Machine-learning estimates (not first-principles results)

| crystal | symmetry | functional | result |
|---|---|---|---|
| HgCr2O7 | P32 | ML-r2SCAN+rVV10 | electron effective mass m* 4.9 m₀ |
| intermetallic AuTl3Bi | No. 12 | ML-r²SCAN | ΔHf -0.01 eV per atom |